Properties predicted by machine learning for possibly hypothetical materials (not simulated directly):

Crystal & Symmetry & Case & Method & Remark & Result \\
\hline
francium aluminum fluoride Fr$_{3}$AlF$_{6}$ & Fm$\bar{3}$m, no. 225 & - & ML-r2SCAN & without LO-TO splitting & highest zone-center phonon frequency 592 cm⁻¹ \\
In$_{0.5625}$Al$_{0.4375}$P/In$_{0.5}$Ga$_{0.5}$P interface, coherently strained to (001)-oriented In$_{0.625}$Al$_{0.375}$As & - & - & ML-HSE06 with spin–orbit coupling & this method failed a lab check & electron barrier from the first layer into the second -0.20 eV \\
intermetallic HfMgAl & Imma, no. 74 & (010) surface & ML-PBEsol & - & surface energy 1.58 J/m² \\
C$_{5}$H$_{5}$N$_{3}$O & P2$_{1}$/c, no. 14 & (100) surface & ML-r²SCAN+rVV10 & - & surface energy 0.15 J/m² \\
full-Heusler Sr$_{2}$AuBi & - & (210) surface & ML-r2SCAN & - & ionization potential 3.18 eV \\
Ta9VO25 & I-4 & (100) surface, from the bulk band edges & ML-r2SCAN & - & ionization potential 7.63 eV \\
intermetallic La$_{3}$NiV$_{2}$ & Cmcm, no. 63 & (010) surface & ML-r2SCAN & - & adsorption energy of H2O by r2SCAN -0.73 eV \\
TiAl(101)/CaCN$_{2}$(01$\bar{1}$2) contact & - & - & ML-r²SCAN+rVV10 with HSE06 band edges & this method failed a lab check & electron barrier 1.83 eV \\
NbPd$_{3}$(112) on top of LaRh$_{2}$(100), coincidence cell 2 & - & - & ML-r²SCAN+rVV10 & this method failed a lab check & work of separation 3.55 J/m² \\
Cd$_{2}$TeS & Pm$\bar{3}$n, no. 223 & - & ML-HSE06 & - & estimated band gap 1.67 eV \\
In0.8125Ga0.1875As0.375P0.625/In0.125Al0.6875Ga0.1875As0.5625Sb0.4375 on InP(001) & - & - & ML-HSE06 with spin–orbit coupling & this method failed a lab check & electron barrier from the first layer into the second 0.84 eV \\
potassium manganese mercury fluoride K$_{4}$MnHg$_{3}$F$_{12}$ & C2/m, no. 12 & - & ML-r²SCAN+U & - & formation energy -2.40 eV per atom \\
intermetallic Pr$_{2}$HfV$_{2}$Ni$_{13}$ & P$\bar{1}$, no. 2 & - & ML-PBEsol & - & shear modulus 69 GPa \\
amorphous Si$_{0.41}$Ta$_{0.36}$La$_{0.23}$O$_{2.065}$ & - & - & ML-r²SCAN+rVV10 & a learned potential made the glass & density 5.40 g/cm³ \\
cobalt tin tantalum oxide CoSnTa$_{2}$O$_{8}$ & C2/c, no. 15 & - & ML-r²SCAN+U, with HSE06's ε∞ & - & static dielectric constant 19.0 \\
yttrium beryllium telluride Y$_{6}$BeTe$_{8}$ & Fm$\bar{3}$m, no. 225 & - & ML-HSE06 & - & estimated band gap 0.00 eV \\